# Surrogate-model predictions for known or invented materials (not simulated directly)

ML-r²SCAN+rVV10 predicts that GaSn3Te2 [Immm] has an imaginary dielectric function ε_2 (interband only) at 0.5 eV of 45. ML-r²SCAN+rVV10 gives Sn3AuAs [C2/m] an imaginary dielectric function ε_2 (interband only) at 0.5 eV of 41. ML-r2SCAN gives Ag4Rh2Ta5 [Pbam] an imaginary dielectric function ε_2 (interband only) at 0.5 eV of 86. ML-r2SCAN predicts that As14AgSn [P4/mmm] has an imaginary dielectric function ε_2 (interband only) at 0.5 eV of 68. ML-r2SCAN gives Au4HgZn3TlCe3 [C2/m] an imaginary dielectric function ε_2 (interband only) at 0.5 eV of 89. ML-r2SCAN gives Ag3Pd2Ba [P6/mmm] an imaginary dielectric function ε_2 (interband only) at 0.5 eV of 21. ML-r2SCAN predicts that AgAu6Cu5 [P2/m] has an imaginary dielectric function ε_2 (interband only) at 0.5 eV of 49. ML-r2SCAN gives Au2Al2Ca7 [Imm2] an imaginary dielectric function ε_2 (interband only) at 0.5 eV of 63.